ML estimates for materials that may not exist (not first-principles results).

Calculations on a substitutional chromium impurity at the zirconium site (CrZr) in monoclinic Ge2O6Zr (space group #15) (growth conditions most conducive to defect formation) with ML-r2SCAN with HSE06 band edges (remark: further charges may be stable) yield a defect formation energy with E_F halfway between the VBM and CBM of 1.09 eV.
With ML-DFT-r2SCAN, we obtain for rhombohedral yttrium zirconium germanide Y8ZrGe6 (space group #148) a room-temperature resistivity of 144 μΩ·cm.
With ML-r2SCAN with HSE06 band edges, we obtain for RhGe on Si(110) (remark: this method failed a lab check) an electron Schottky barrier of 0.61 eV.
Calculations on CdTe(110) covered by Pd3Sn with ML-DFT-r2SCAN yield a specific interfacial energy of 0.70 J/m².
Calculations on monoclinic sodium titanium technetium telluride NaTiTcTe4 (space group #5) with ML-DFT-HSE06 yield a predicted electronic band gap of 0.70 eV.
With ML-DFT-HSE06, we obtain for orthorhombic bismuth thorium hafnium oxide Bi2ThHfO7 (space group #63) a predicted electronic band gap of 3.19 eV.
Calculations on a dilute Pd impurity in Au with ML-DFT-r2SCAN yield a solution enthalpy referenced to the pure solute element of -0.25 eV.
With an ML model of the study of adsorption in HSE06+D4 (starting from r2SCAN's structures), we obtain for the (100) surface of tetragonal CeGeO4 (space group #141) a ΔE_O* (HSE06+D4) of 3.88 eV.